Task: estimate the ML-r2SCAN+U result for Mn2Si3TcB4O16 (P-1).
Answer: electron effective mass 31 electron masses

Task: estimate the ML-r²SCAN result for AgLiSe (Pmn2$_1$).
Answer: electron effective mass 0.21 electron masses